# A fitted model's guesses

- Ti8Mn4InGa3 (No. 191): ML-r²SCAN+rVV10 formation energy -0.3 eV per atom
- Ir/GaAs (100): ML-DFT (r2SCAN) interface energy 1.1 J/m²